A fitted model's guesses for materials that may not exist.

compound, space group, system, functional, remark, result
ZrHf2C3, P-3m1, (10-12) slab, ML-r²SCAN, -, surface energy per unit area 1.82 J/m²
NiRh2Zn4, I4/mmm, -, ML-r²SCAN, -, shear elastic modulus 71 GPa
SrMnO2Cl, Cmcm, -, ML-r2SCAN+U, -, hole mass 6.1 m_0
LaMgCu10, Pmmm, -, ML-r²SCAN, -, unscreened plasma frequency 4.85 eV
tsumoite (bismuth monotelluride), -, -, ML-r²SCAN, without LO-TO splitting, highest-frequency Γ mode without LO–TO splitting 140 cm^-1
TiGa3 contact on CdSe (0001), -, -, ML-r2SCAN with HSE06 band edges, this method failed a lab check, n-SBH -0.34 eV
LaSiBO5, C2, -, ML-r2SCAN+U and HSE06, -, optical dielectric constant 3.17
BaZnBrF3, Cmc21, (110) surface, ML-r²SCAN, -, ionization potential (IP) 6.73 eV
Tm (10-10) [P63/mmc]/BaMg2P2 (10-11) [P-3m1] contact, -, -, ML-r2SCAN+rVV10 with HSE06 band edges, this method failed a lab check; 4f levels left out, n-SBH 0.04 eV
YBi2InO6, R3, -, ML-r²SCAN, without LO-TO splitting, highest-frequency Γ mode without LO–TO splitting 604 cm^-1
AgAuGaAlSe4, I-4, -, ML-r2SCAN+rVV10, -, predicted band-gap energy 0.68 eV
Mo contact on InGaP2 (110), -, -, ML-r²SCAN, -, areal energy density of the interface 0.98 J/m²
LiTiF5, C2/c, -, ML-r2SCAN+U, without LO-TO splitting, highest-frequency Γ mode without LO–TO splitting 707 cm^-1
K2BaMo2O8, R-3m, -, ML-r²SCAN, -, electron band mass 3.6 m_0
"Fe2O3 (01-12) [R-3c]/Ge (111) [Fd-3m] interface, fit 3", -, -, ML-r2SCAN+rVV10 with HSE06 band edges, -, ΔE_v (Fe2O3 relative to Ge) -2.34 eV
Ge2SiS6, Ibam, -, ML-r²SCAN, -, bulk modulus K 20.9 GPa